Calculated results with some random noise added

According to approximate HSE06, C on Al's site next to Ca on Al's site in α-Al2O3 (space group R-3c) has a transition level above valence band (-1/-2) of 6.13 eV.